Estimates, from a fitted model

For each compound: ML-estimated work function [eV]; ML-estimated Debye temperature [K]
MgTeH10C3N2 | 4.73 280
Ge0.93Zn0.07 | 4.71 333
InTe4Ta2 | 4.14 151
TlMo2As2 | 3.66 215
GaB12 | 4.85 1043
Er6S7 | 2.64 263
Bi1.3Sb0.7Te1.7Se1.3 | 5.16 172
InH6C1.98O0.02SeBr3 | 4.85 149